Predictions of a model fitted to DFT for materials that may not exist (not simulated directly):

We ran ML-r2SCAN meta-GGA on BaGeF<sub>6</sub> (R-3m, rhombohedral) and found that its r2SCAN electronic dielectric constant is 2.27. When CuH27C5N10O34 (P2/m) is calculated with ML-r2SCAN+rVV10, the m<sub>h</sub> is 25.3 mₑ. When a Mg<sub>3</sub>Al/SiO<sub>2</sub> stack is calculated with ML-r2SCAN meta-GGA (remark: a learned potential made the glass), the unrelaxed work of adhesion is 1.11 J/m^2. When CoBa<sub>2</sub>O<sub>4</sub> (P2<sub>1</sub>/c, monoclinic) is calculated with ML-r2SCAN+U and HSE06, the static dielectric constant κ is 17.2. When non-crystalline Se-Si-Te (45 at.% Si and 6 at.% Te, balance Se) is calculated with ML-r2SCAN meta-GGA (remark: a learned potential made the glass), the ε(0) is 7.5. When Y on Mg's site in Mg2PGaN4 (Pmn21) is calculated with ML-DD-RSH-CAM (remark: further charges may be stable), the donor level (+/0) above E<sub>v</sub> is 4.57 eV. When Ag<sub>3</sub>Sn/BeTe(110) is calculated with ML-r2SCAN with HSE06 band edges (remark: this method failed a lab check), the E<sub>c</sub> − E<sub>F</sub> at the interface is 1.87 eV. We ran an ML model of a learned potential on non-crystalline Se-Sb-Te-Ga (25 at.% Sb, 23 at.% Te and 10 at.% Ga, balance Se) and found that its mass density (ρ) is 5.34 g/cc.